# Predictions of a model fitted to DFT for materials that may not exist (not first-principles results)

ML-r²SCAN run on (001)-oriented Y₂Mn₁₅Al₇Zn₄Co₁₈ surface (Cm) finished: surface energy per unit area = 1.77 J m-2
ML-r2SCAN+U on a learned potential's paths run on PdNiO₂ (P321), O diffusion via vacancies, path: the easiest finished: activation barrier for hopping = 1.99 eV